Surrogate-model predictions

compound  method  remark  work of separation [J/m²]
Tl(0001)/ScPO4(100)  estimated r2SCAN+rVV10  this method failed a lab check: a work of adhesion's change between two substrates  0.45
Pnma TiSi(001) on Fdd2 Y3Ge5(010)  estimated r2SCAN+rVV10  -  1.76
monoclinic MoO2(10-1)/cubic Ca(110) junction  estimated r2SCAN+rVV10  -  2.45
hexagonal Be(10-10)/GaSe(0001) [P6_3/mmc] junction  estimated r2SCAN+rVV10  this method failed a lab check: work of separation  0.35